These calculated values have been blurred a little, so none is exact.

Checked the approximate HSE06 metastable (0/−) level's depth below the conduction band minimum for O on As's site next to a vacancy of As in zinc-blende GaAs (F-43m) (remark: the host may rearrange around O_As–v_As(0); O_As–v_As can rearrange into a lower defect) and got 0.2 eV.
As for Ga incorporated on Ge or Si sites at the boundary between the Si0.5Ge0.5 layer and the underlying Si(001) (0.84×10¹⁴ per cm²) (remark: the alloy is an ordered stand-in), the interface segregation energy E_seg with respect to bulk Si with approximate r2SCAN comes out at -0.25 eV.
System: an amorphous Ti0.62(Si,Ge)0.38 contact on Si0.5Ge0.5 (sample 2) with P in place of the plane-2 Si atom at site 3 (adjacent to 1 Ti, 2 Ge and 2 Si); functional: approximate r2SCAN (VASP, relaxed, k points: 4); energy change on segregation from the bulk: -0.57 eV.
Going by approximate HSE06, the (5−/6−) level's depth below the conduction band minimum for Ta on Hf's site next to interstitial H in HfZrO4 (Pc, an ordered alloy) (remark: some electrons of Ta_Hf–H_i(-5) may be the host's own; Ta_Hf–H_i(-5) may not be converged; some electrons of Ta_Hf–H_i(-6) may be the host's own; Ta_Hf–H_i(-6) may not be converged; the host may rearrange around Ta_Hf–H_i(-6)) should be 0.14 eV.
Approximate HSE06 | a Sc–La defect pair (ScHf–LaHf) in hafnium zirconate (HfZrO4) (Pc, an ordered alloy) (remark: the host may rearrange around La_Hf–Sc_Hf(+2); the host may rearrange around La_Hf(+1); the host may rearrange around Sc_Hf(+1)) | binding energy Eb ((La_Hf–Sc_Hf)[2+] from La_Hf[+] + Sc_Hf[+], energy released on pairing) | 0.61 eV
[approximate r2SCAN (VASP, relaxed)] The energy change on segregation from the bulk for substitutional Sb on Si site 2 (4 Ti, 2 Ge and 1 Si neighbors) in the amorphous Ti0.50(Si,Ge)0.50 contact layer on Si0.5Ge0.5 (sample 21) is about -1.43 eV.
The metastable (2+/+) level relative to the valence band maximum for a Cl–Al defect pair (ClO–AlZr) in monoclinic zirconium(IV) oxide (P2_1/c), according to approximate r2SCAN, is about -0.26 eV.
Applied to B incorporated on Al or Ga sites at the AlAs/GaAs(001) heterojunction interface (1.56×10¹⁴ per cm²), approximate HSE06 gives the partitioning energy (bulk AlAs minus bulk GaAs) as 0.1 eV.
Going by approximate r2SCAN, the interface segregation energy with respect to a bulk-like site in In0.5Ga0.5As for an interfacial B impurity occupying the Al, Ga or In site in the In0.5Al0.5As-on-In0.5Ga0.5As(001) heterostructure (1.44×10¹⁴ per cm²) should be -0.1 eV.
The approximate HSE06 value of the (3+/+) level's depth below the conduction band minimum for a vacancy–F defect pair (VO–FO) in rutile germanium(IV) oxide is 1.99 eV.
As for the AlAs0.375Sb0.625/In0.1875Al0.8125As0.4375Sb0.5625 interface on In0.8125Al0.1875As(001), the band offset VBM(AlAs0.375Sb0.625) − VBM(In0.1875Al0.8125As0.4375Sb0.5625) with approximate HSE06 + SOC comes out at about 0.09 eV.
The approximate PBE0 value of the (2−/3−) level relative to the valence band maximum for a H–vacancy defect pair (H_i–Va_N) in beta-trisilicon tetranitride is about 5.3 eV.
